# Values estimated by a neural network for known or invented materials

Within ML-hybrid DFT (HSE06), Pd₄Fe₄Mg₄Hf₅ [P2₁/m] is found to have an estimated band gap Eg of 0.00 eV.